# Output of a DFT surrogate (not calculations)

crystal  space group  case  method  constant-volume heat capacity [MJ/(m³ K)]
La2SiO4(TiN2)  P21/c  at 300 K  ML-r2SCAN  2.43
tetragonal BiAl2Te4  #126  at 300 K  ML-r²SCAN+rVV10  1.17